EuB5O9 (Pnma) by ML-DFT-r2SCAN → highest longitudinal-optic mode frequency at the Brillouin zone centre 1567 cm⁻¹
KCuHfSeS2 (Cmcm) by ML-r2SCAN+rVV10 → highest longitudinal-optic mode frequency at the Brillouin zone centre 318 cm⁻¹
MgInRhF6 (P312) by ML-DFT-r2SCAN → highest longitudinal-optic mode frequency at the Brillouin zone centre 547 cm⁻¹
wadsleyite-type manganese orthogermanate by ML-r2SCAN+U → highest longitudinal-optic mode frequency at the Brillouin zone centre 705 cm⁻¹
Ag24TeS7F8 (R3) by ML-DFT-r2SCAN → highest longitudinal-optic mode frequency at the Brillouin zone centre 336 cm⁻¹
Ba2Sm2Nb2NiO11 (Cm) by ML-r2SCAN+U → highest longitudinal-optic mode frequency at the Brillouin zone centre 817 cm⁻¹
Fe2VAl (P-3m1) by ML-DFT-r2SCAN → highest longitudinal-optic mode frequency at the Brillouin zone centre 422 cm⁻¹
GaGeF6 (P-1) by ML-r2SCAN+U → highest longitudinal-optic mode frequency at the Brillouin zone centre 670 cm⁻¹
Be2V2O7 (C2/c) by ML-DFT-r2SCAN → highest longitudinal-optic mode frequency at the Brillouin zone centre 1132 cm⁻¹
Cd2CaCu2HgO6 (P4/mmm) by ML-DFT-r2SCAN → highest longitudinal-optic mode frequency at the Brillouin zone centre 659 cm⁻¹
KAl3(SeO4)2(OH)6 (R-3m) by ML-DFT-r2SCAN → highest longitudinal-optic mode frequency at the Brillouin zone centre 3778 cm⁻¹
Ba4GeC2O9 (P2_1/m) by ML-DFT-r2SCAN → highest longitudinal-optic mode frequency at the Brillouin zone centre 1489 cm⁻¹
LaSbS3 (Pnma) by ML-DFT-r2SCAN → highest longitudinal-optic mode frequency at the Brillouin zone centre 327 cm⁻¹
InGaSiF6 (P3m1) by ML-DFT-r2SCAN → highest longitudinal-optic mode frequency at the Brillouin zone centre 794 cm⁻¹
Ba3Sb2P4 (P2_1) by ML-DFT-r2SCAN → highest longitudinal-optic mode frequency at the Brillouin zone centre 356 cm⁻¹
KBO2 (Cc) by ML-DFT-r2SCAN → highest longitudinal-optic mode frequency at the Brillouin zone centre 1516 cm⁻¹
dolomite-type CaSn(BO3)2 by ML-DFT-r2SCAN → highest longitudinal-optic mode frequency at the Brillouin zone centre 1399 cm⁻¹
SrAg2GeF8 (I4_1/amd) by ML-DFT-r2SCAN → highest longitudinal-optic mode frequency at the Brillouin zone centre 643 cm⁻¹
CaLa2Se4 (Fd-3m) by ML-DFT-r2SCAN → highest longitudinal-optic mode frequency at the Brillouin zone centre 232 cm⁻¹
NaBa2Fe2N3 (C2/c) by ML-DFT-r2SCAN → highest longitudinal-optic mode frequency at the Brillouin zone centre 677 cm⁻¹
Y10Te4Se6S5 (Cmc21) by ML-r2SCAN+rVV10 → highest longitudinal-optic mode frequency at the Brillouin zone centre 335 cm⁻¹
BaYGa3O7 (I-43d) by ML-DFT-r2SCAN → highest longitudinal-optic mode frequency at the Brillouin zone centre 789 cm⁻¹
CaZn2(VO4)2 (P-1) by ML-DFT-r2SCAN → highest longitudinal-optic mode frequency at the Brillouin zone centre 963 cm⁻¹
Y8V2Zn3O12 (Cmm2) by ML-r2SCAN+U → highest longitudinal-optic mode frequency at the Brillouin zone centre 604 cm⁻¹